A fitted model's guesses

Pt(001) on TiO2(001) (brookite structure) was studied in ML-r²SCAN+rVV10 with HSE06 band edges, where its Schottky barrier height for electrons equals 1.12 eV.
Within ML-r²SCAN+rVV10 with HSE06 band edges, the scandium disilicate (110)–iridium(001) interface is found to have a Schottky barrier height for electrons of 2.47 eV.
the lithium fluoride (001)–gold(001) interface was studied in ML-r²SCAN+rVV10 with HSE06 band edges, where its Schottky barrier height for electrons equals 6.55 eV.
Within ML-r²SCAN+rVV10 with HSE06 band edges, the scandium phosphate (100)–nickel monoaluminide (110) interface is found to have a Schottky barrier height for electrons of 1.98 eV.
the corundum-type indium oxide (11−20)–aluminum(001) interface was studied in ML-r²SCAN+rVV10 with HSE06 band edges, where its Schottky barrier height for electrons equals -0.74 eV.
Within ML-r²SCAN+rVV10 with HSE06 band edges, Pt(111) on PbF2(111) (fluorite structure) is found to have a Schottky barrier height for electrons of 3.28 eV.
the hafnium silicate (101)–cobalt aluminide (110) interface was studied in ML-r²SCAN+rVV10 with HSE06 band edges, where its Schottky barrier height for electrons equals 3.48 eV.
Within ML-r²SCAN+rVV10 with HSE06 band edges, Ca(001) on Pb-ended PbTiO3(100) (tetragonal perovskite structure) is found to have a Schottky barrier height for electrons of 0.41 eV.
Within ML-r²SCAN+rVV10 with HSE06 band edges, the La-terminated lanthanum oxyorthosilicate (010)–aluminum(111) interface is found to have a Schottky barrier height for electrons of 1.71 eV.
Within ML-r²SCAN+rVV10 with HSE06 band edges, the strontium stannate (001)–palladium(001) interface is found to have a Schottky barrier height for electrons of 0.80 eV.
Within ML-r²SCAN+rVV10 with HSE06 band edges, Ni(111) on ZnO(10−10) (wurtzite structure) is found to have a Schottky barrier height for electrons of 0.28 eV.
Within ML-r²SCAN+rVV10 with HSE06 band edges, the yttrium fluoride (111)–thallium(0001) interface is found to have a Schottky barrier height for electrons of 3.65 eV.